# Learned estimates of DFT results for materials that may not exist (not first-principles results)

## a-(SiO2)0.974(Y2O3)0.026
ML-DFT-r2SCAN results
remark: a learned potential made the glass
E_form: -3.0 eV atom⁻¹

## Hf solute in hcp Co at 750 K
ML-DFT-r2SCAN results
free energy of solute segregation to grain boundaries: -0.7 eV

## GaPO4 in P3121, Zn replacing Ga
ML-r²SCAN with HSE06 band edges results
remark: further charges may be stable
(-1/0) CTL above the VBM: 2.2 eV

## Au2ZnF8 in P21/c, neutral Au vacancy defect, at the Au-rich extreme
ML-DFT-r2SCAN results
formation energy E_f: 5.7 eV

## GaY4N5 in Pca21, N vacancy defect
ML-DD-RSH-CAM results
remark: further charges may be stable
(-1/0) CTL above the VBM: 2.0 eV

## Sr5Ge7(10-10) surface in P-62m
ML-DFT-r2SCAN results
specific surface energy: 0.7 J m⁻²

## Fe6Al18Y3Ca in P6/mmm
ML-DFT-r2SCAN results
incompressibility: 95 GPa

## NaBaP3O9 in P212121, (011) surface, from the bulk band edges
ML-DFT-HSE06 results
VBM depth below vacuum: 7.8 eV

## In in I4/mmm, dilute Be solute
ML-DFT-r2SCAN results
solution energy referenced to the solute's elemental chemical potential: 1.1 eV

## PuMgEu2O6 in C2/m
ML-r²SCAN+U results
intraband plasma frequency: 0.4 eV

## Mg2BaSb2 in I4/mmm
ML-r²SCAN+rVV10 results
electron band mass: 0.3 m_0

## BaCaCd2Cl8 in Cmm2
ML-r²SCAN+rVV10 results
remark: without LO-TO splitting
highest-frequency Γ mode without LO–TO splitting: 279 cm⁻¹